Values estimated by a neural network for materials that may not exist (not calculations):

[ML-r2SCAN+rVV10 shifted to the HSE06 gap] GeHfF6 (#12): 589 nm birefringence = 0.0226
[ML-r2SCAN+rVV10] Ta2NBr2 (#164): total DOS at the Fermi energy = 0.327 per eV per atom
[ML-r2SCAN+rVV10] C4H8Ag2O8 (#3): second-order elastic constant C44 = 12.5 GPa
[ML-r²SCAN] Er2V7CrGe5Rh3 (Immm): ⟨ε2^inter⟩ (800–2500 nm) = 35.4
[ML-r²SCAN] Ba2La15Zn3In6Sb4Au4 (P-4m2): spectral reflectance R(λ) at 450 nm = 46.0 %
[ML-r2SCAN+rVV10] a-Si0.57Sr0.43OxNy (N/(N+O) = 0.56) (remark: a learned potential made the glass): average cation CN = 5.09
[ML-HSE] FrYS2 (#194): estimated direct band gap = 3.62 eV
[ML-r2SCAN+U] strontium nickel niobate (Sr3NiNb2O9) (#164), at 300 K: lattice thermal diffusivity = 1.34 mm²/s
[ML-r²SCAN] Y3CrFe2Au6 (#31): cohesion energy = 4.32 eV/atom
[ML-HSE] TiAl2Sb2PtO12 (#18): estimated energy gap including spin-orbit interaction = 3.27 eV
[ML-HSE] Ca2CoH5 (#107): estimated direct band gap = 1.48 eV
[ML-r²SCAN] YNi2GeP (I4mm): unscreened intraband plasma energy = 4.86 eV